Estimated by a model fitted to DFT

| compound | space group | case | functional | result |
|---|---|---|---|---|
| ordered Hf0.5Zr0.5O2 | #7 | scandium-lutetium pair (Sc(Hf)–Lu(Zr)), ordered alloy structure | surrogate DFT-HSE06 | binding energy E_b (positive = bound) for Lu(Zr)[0] + Sc(Hf)[0] → (Lu(Zr)–Sc(Hf))[0] 0.84 eV |
| h-BN | - | tantalum-potassium pair (Ta(B)–K(B)) | ML-DFT-HSE06 | binding energy E_b (positive = bound) for K(B)[−] + Ta(B)[2+] → (K(B)–Ta(B))[+] 2.95 eV |
| diamond cubic Si | Fd-3m | Ag on Si's site next to Mg on Si's site | surrogate DFT-HSE06 | binding energy E_b (positive = bound) for neutral defects 2.11 eV |
| alpha-GaN | - | lithium-barium pair (Li(i)–Ba(Ga)) | ML-DFT-HSE06 | binding energy E_b (positive = bound) for Ba(Ga)[−] + Li(i)[+] → (Ba(Ga)–Li(i))[0] 0.78 eV |
| zinc-blende ZnS | F-43m | Sc on Zn's site next to interstitial Cu | ML-DFT-HSE06 | binding energy E_b (positive = bound) for neutral defects 1.46 eV |
| HfO2 | Pca21 | La on Hf's site next to S on O's site | ML-predicted DFT-HSE06 | binding energy E_b (positive = bound) for La(Hf)[−] + S(O)[2+] → (La(Hf)–S(O))[+] 0.81 eV |
| HfSiO4 | #141 | lanthanum-copper pair (La(Hf)–Cu(Hf)) | estimated DFT-HSE06 | binding energy E_b (positive = bound) for Cu(Hf)[2−] + La(Hf)[−] → (Cu(Hf)–La(Hf))[3−] -0.2 eV |
| zinc-blende GaAs | #216 | nitrogen-strontium pair (N(i)–Sr(Ga)) | ML-predicted DFT-HSE06 | binding energy E_b (positive = bound) for Sr(Ga)[−] + N(i)[−] → (Sr(Ga)–N(i))[2−] -0.08 eV |